compound	symmetry	theory	width of hyperbolic range [eV]
HfLaAg2Ga2	P-3m1	ML-r2SCAN	0.000
Y3Au4Cu4	I-42m	ML-r2SCAN	0.000